Surrogate-model predictions

film of Pt3Sn (111) on ZrN (001); ML-predicted r2SCAN+rVV10 (remark: this method has passed no lab check, and failed one on pairs that react); W_sep: 2.9 J m⁻²
Pm-3m NdZn(111) on C2/m TaAs2(20-1); ML-predicted r2SCAN+rVV10; W_sep: 2.5 J m⁻²
cubic PrB6 (111)/GaSe (0001) [P-6m2] interface; ML-predicted r2SCAN+rVV10 (remark: this method failed a lab check: work of separation); W_sep: 0.3 J m⁻²
cubic HgF2 (110)/cubic Li2S (110) interface; ML-predicted r2SCAN+rVV10; W_sep: 2 J m⁻²
rhombohedral PdCoO2 (01-12)/monoclinic As2Se3 (010) interface; ML-predicted r2SCAN+rVV10 (remark: this method failed a lab check: work of separation); W_sep: 0.6 J m⁻²
film of Rh (001) on Ti-terminated TiB2 (0001); ML-predicted r2SCAN+rVV10 (remark: this method has passed no lab check, and failed one on pairs that react); W_sep: 6.9 J m⁻²
cubic Al (111)/cubic K2O (111) interface; ML-predicted r2SCAN+rVV10 (remark: this method failed a lab check: work of separation); W_sep: 0.4 J m⁻²
cubic Cu (100)/tetragonal TiGa3 (101) interface; ML-predicted r2SCAN+rVV10; W_sep: 2.9 J m⁻²
C2/m Pt3Si(110) on Cmc21 Al4CO4(010); ML-predicted r2SCAN+rVV10 (remark: this method failed a lab check: work of separation); W_sep: 1.6 J m⁻²
hexagonal BaAg5 (11-21)/rhombohedral LiPb (11-20) interface; ML-predicted r2SCAN+rVV10; W_sep: 1.1 J m⁻²
orthorhombic Pb3O4 (100)/tetragonal GdVO4 (110) interface; ML-predicted r2SCAN+rVV10; W_sep: 0.7 J m⁻²
trigonal SiTe2 (10-10)/rhombohedral RbHoO2 (10-14) interface; ML-predicted r2SCAN+rVV10 (remark: this method failed a lab check: work of separation); W_sep: 0.3 J m⁻²
P-4m2 Si3Ge(112) [diamond structure (110)] on Cc Ga2Se3(010); ML-predicted r2SCAN+rVV10; W_sep: 1.7 J m⁻²
P42/mnm Ti2N(111) on C2/m TaAs2(20-1); ML-predicted r2SCAN+rVV10; W_sep: 3.6 J m⁻²
tetragonal CoGa3 (001)/cubic TaRuSb (100) interface; ML-predicted r2SCAN+rVV10 (remark: this method failed a lab check: work of separation); W_sep: 3 J m⁻²
P-6m2 WC(10-10) on Fd-3m Si(100); ML-predicted r2SCAN+rVV10 (remark: this method failed a lab check: work of separation); W_sep: 3.3 J m⁻²
Pnma Sr2Sn(001) on Pnma CaZrO3(010); ML-predicted r2SCAN+rVV10; W_sep: 1.1 J m⁻²
tetragonal WB (112)/tetragonal BiOI (001) interface; ML-predicted r2SCAN+rVV10 (remark: this method failed a lab check: work of separation); W_sep: 0.5 J m⁻²
hexagonal La (0001)/cubic HoRh (110) interface; ML-predicted r2SCAN+rVV10; W_sep: 2.3 J m⁻²
Ce(111) on PtSi(210) (MnP structure); ML-predicted r2SCAN+rVV10 (remark: this method has passed no lab check, and failed one on pairs that react); W_sep: 3.1 J m⁻²
F-43m ScNiSb(110) on I-42d AgAlTe2(110); ML-predicted r2SCAN+rVV10; W_sep: 1.6 J m⁻²
hexagonal Ti2AlN (0001)/cubic YRh2 (111) interface; ML-predicted r2SCAN+rVV10; W_sep: 3.7 J m⁻²
Mg(0001) on B2O3(01−11) (trigonal boria structure); ML-predicted r2SCAN+rVV10 (remark: this method failed a lab check: a work of adhesion's change between two substrates); W_sep: 0.3 J m⁻²
orthorhombic YF3 (010)/orthorhombic SiB3 (100) interface; ML-predicted r2SCAN+rVV10; W_sep: 1.2 J m⁻²
cubic AuZn (110)/cubic SrTl (100) interface; ML-predicted r2SCAN+rVV10; W_sep: 1.9 J m⁻²
orthorhombic PtGe2 (101)/cubic PbTe (100) interface; ML-predicted r2SCAN+rVV10 (remark: this method failed a lab check: work of separation); W_sep: 1.2 J m⁻²
film of CuZn (110) on anatase-structured TiO2 (001); ML-predicted r2SCAN+rVV10 (remark: this method failed a lab check: a work of adhesion's change between two substrates); W_sep: 0.8 J m⁻²
P4/mmm CuAu(001) on Im-3m Li(100); ML-predicted r2SCAN+rVV10; W_sep: 2.4 J m⁻²
hexagonal Os (10-10)/tetragonal NbAs (101) interface; ML-predicted r2SCAN+rVV10; W_sep: 4.1 J m⁻²
hexagonal MoP (10-11)/cubic PrMg2 (110) interface; ML-predicted r2SCAN+rVV10; W_sep: 3 J m⁻²
cubic ThRh3 (111)/trigonal Mg3Nb6O11 (0001) interface; ML-predicted r2SCAN+rVV10 (remark: this method failed a lab check: work of separation); W_sep: 2.3 J m⁻²
film of Au (001) on MoO3 (100); ML-predicted r2SCAN+rVV10 (remark: this method failed a lab check: a work of adhesion's change between two substrates); W_sep: 0.5 J m⁻²